ML estimates for possibly hypothetical materials (not simulated directly)

ML-r2SCAN predicts that monoclinic Zr$_2$NiAu$_2$ (space group C2/m) has a compression modulus of 148 GPa.

ML-HSE06 predicts that C14H19MoNO2S2 (space group P-1) has a predicted E$_g$ of 2.8 eV.

ML-r2SCAN+rVV10 predicts that triclinic NiAu$_2$(CN)$_8$·8H$_2$O (space group P-1) has an effective mass (holes) of 6 m0.

ML-r2SCAN+rVV10 gives an orthorhombic LaYO$_3$ (100)/hexagonal Ba$_4$Ta$_2$O$_9$ (10-10) stack (remark: this method failed a lab check) a work of separation (WoS) of 0.9 J/m^2.

ML-r2SCAN predicts that a neutral indium monovacancy in tetragonal CaInO (space group P4/mmm) (In-rich) has a defect formation energy of 0.7 eV.

ML-HSE06 gives monoclinic Nb$_2$In$_2$SiIrO$_{12}$ (space group C2) (remark: without LO-TO splitting) a highest-frequency Γ mode without LO–TO splitting of 897 cm-1.

ML-r2SCAN with HSE06 band edges gives NbIr3 on AlP(001) (remark: this method failed a lab check) an n-SBH of 0.7 eV.

ML-r2SCAN+rVV10 predicts that Si5H12SrN2O4 (space group P-1) has an average electron effective mass of 1.5 m0.

ML-r2SCAN with HSE06 band edges predicts that a fluorine atom occupying an oxygen lattice site in YGG (Y$_3$Ga$_5$O$_{12}$) (under the most favorable growth conditions for the defect) (remark: further charges may be stable) has a formation energy with the Fermi level at midgap of -0.2 eV.

ML-r2SCAN predicts that cubic LuTl$_3$ (space group Pm-3m) has a shear modulus of elasticity of 15 GPa.

ML-r2SCAN gives rhombohedral Ca$_2$Cu$_{12}$Al$_5$ (space group R-3m) a formation energy per atom of -0.2 eV atom⁻¹.

ML-HSE06 predicts that trigonal KTlReF$_6$ (space group P-31c) (remark: without LO-TO splitting) has a highest-frequency Γ mode without LO–TO splitting of 601 cm-1.

ML-r2SCAN+rVV10 with HSE06 band edges predicts that cubic Ag (100) deposited on cubic PbSe (110), lattice match 2 (remark: this method failed a lab check) has an n-SBH of -0.2 eV.

ML-r2SCAN+rVV10 gives CuZn (110) on rutile-type MgF$_2$ (101) (remark: this method failed a lab check) an interfacial cleavage energy of 0.4 J/m^2.

ML-PBEsol predicts that BeGaThO3N (space group P21/m) has a shear modulus of elasticity of 86 GPa.

ML-r2SCAN predicts that monoclinic NaLiTe (space group C2) has an effective mass (holes) of 1.0 m0.

ML-HSE06 on a learned potential's paths predicts that migration of the nitrogen vacancy in orthorhombic ordered In$_{0.5}$Sc$_{0.5}$N (space group Iba2) (ion charge: -3, path: the easiest) has an E$_{mig}$ of 1.5 eV.

ML-r2SCAN on a learned potential's paths gives migration of the selenium vacancy in cubic ScSe (space group Fm-3m) (path: the easiest) an E$_{mig}$ of 1.5 eV.

ML-r2SCAN gives tetragonal Sc$_2$Ni$_3$PdGa$_4$ (space group P-4m2) a shear modulus of elasticity of 30 GPa.

ML-r2SCAN gives monoclinic ScPd$_4$Sb (space group C2/m) a compression modulus of 142 GPa.

ML-r2SCAN predicts that triclinic Tl$_{16}$Si$_7$Hg$_{14}$Te$_3$Se$_{14}$S$_{21}$ (space group P-1) has a shear modulus of elasticity of 8 GPa.

ML-r2SCAN+rVV10 gives melt-quenched amorphous Sr$_{0.46}$P$_{0.34}$Al$_{0.2}$O$_{1.61}$ (remark: a learned potential made the glass) a density of 3.7 g/cm^3.

ML-r2SCAN gives monoclinic Ca$_9$La$_{18}$Fe$_3$Pd$_8$ (space group P2$_1$/m) a plasma energy ħω_p of 1.4 eV.

ML-r2SCAN+rVV10 with HSE06 band edges gives the cubic Rb$_2$O (111)/tetragonal AuBr (001) heterointerface a valence band offset ΔE$_v$ (positive if lower in AuBr) of 1.2 eV.